Estimated by a model fitted to DFT

Pnma IrGe(101)/Im-3m Mo(100) stack; ML-predicted r²SCAN+rVV10; separation work 4.63 J/m^2
interface between RuAl(110) and O-terminated PdCoO2(0001); ML-predicted r²SCAN+rVV10 (remark: this method has passed no lab check, and failed one on pairs that react); ideal work of separation (W_sep) 3.73 J/m^2